Al<sub>3</sub>B<sub>3</sub>N (P-3m1); ML-GGA-PBEsol; resistivity at 300 K 11.6 μΩ cm
Sr2Cu3Si5 (Ibam); ML-r²SCAN; resistivity at 300 K 24.2 μΩ cm
BaC<sub>7</sub>ScTa (Pmmn); ML-GGA-PBEsol; resistivity at 300 K 19.7 μΩ cm
Pt3Br4 (P63/m); ML-r²SCAN; resistivity at 300 K 63 μΩ cm